ML estimates

- P-4m2 CdZnTe2(100) [zincblende (110)] deposited on F-43m AlP(100), fit 2: ML-r2SCAN+rVV10 with HSE06 band edges VBO (CdZnTe2 relative to AlP) 0.86 eV
- Ba8RhZn2 (C2/m): ML-r2SCAN+rVV10 predicted VBM–CBM gap 0.00 eV
- tetragonal Zr12ZnAl3 (No. 123), (001) facet: ML-DFT-r2SCAN work function Φ 3.82 eV
- amorphous (Ta2O5)0.78(P2O5)0.17(Al2O3)0.05: ML-DFT-r2SCAN (remark: a learned potential made the glass) static dielectric constant ε0 14.5
- orthorhombic Rb4CdI3 (No. 65), neutral vacant I site, I-rich regime: ML-r2SCAN+rVV10 defect formation energy 3.34 eV
- film of a-Zr0.6Hf0.4O2 on InGaAs2: ML-r2SCAN with hybrid band edges (remark: a learned potential made the glass; this method failed a lab check) conduction band offset (Zr0.6Hf0.4O2 relative to InGaAs2) 2.50 eV
- La2O3 (R-3): ML-DFT-r2SCAN G 37.7 GPa
- tetragonal Mn2Ge (No. 123): ML-DFT-r2SCAN intraband plasma frequency 2.95 eV
- cubic CSi4S6 (No. 216): ML-DFT-r2SCAN G 55 GPa
- Fm-3m ScSb(100)/P21/c La2SiO5(10-1) interface: ML-r2SCAN+rVV10 with HSE06 band edges (remark: this method failed a lab check) n-type SBH 2.25 eV
- rhombohedral Ca3SrAlGeO2N (No. 160): ML-DFT-HSE06 ΔEf -1.75 eV atom⁻¹
- amorphous Sn35Ge35Se30: ML-r2SCAN+rVV10 (remark: a learned potential made the glass) density ρ 5.48 g/cm³
- hexagonal CsHoTe2 (No. 194): ML-r2SCAN+rVV10 average lattice thermal conductivity κL at 300 K without isotope scattering (Boltzmann transport equation, r2SCAN) 2.18 W/(m·K)
- hexagonal RbRaAs (No. 194), (10-10) facet: ML-r2SCAN+rVV10 ionization potential (IP) 2.02 eV
- monoclinic P2NiWO6 (No. 14): ML-r2SCAN+U conduction-band effective mass 13.1 m_0
- trigonal MgGa4P4Se (No. 156), Li-on-Mg substitution, at the chemical potential limit most favorable to the defect: ML-r2SCAN with HSE06 band edges (remark: further charges may be stable) formation energy (EF = Eg/2) 0.04 eV
- tetragonal TlInO2 (No. 122): ML-DFT-r2SCAN average lattice thermal conductivity κL at 300 K without isotope scattering (Boltzmann transport equation, r2SCAN) 1.18 W/(m·K)
- SrBeGe (P63/mmc), (0001) surface: ML-DFT-r2SCAN surface formation energy 1.11 J m-2
- Ru12CoZn3 (P4/mmm): ML-DFT-r2SCAN ΔEf 0.10 eV atom⁻¹
- K2Ni(SO4)2·2H2O (P-1): ML-r2SCAN+U K0 35.5 GPa
- monoclinic K3LiYCu3F13 (No. 9): ML-DFT-r2SCAN conduction-band effective mass 14.2 m_0
- amorphous SiO2/HfO2 stack with an oxide layer whose cations are 75% tungsten and 25% mercury: ML-DFT-r2SCAN (remark: a learned potential made the glass; this method failed a lab check; the HfO2 is largely crystalline) threshold voltage shift ΔVth -0.538 V
- triclinic La4Al8Ge16Pd9 (No. 2): ML-DFT-r2SCAN intraband plasma frequency 2.57 eV
- Al(001)–W2C(101) (ζ-Fe2N structure) interface: ML-r2SCAN+rVV10 (remark: this method failed a lab check) reversible work per unit area to separate the interface into two free surfaces 3.48 J m-2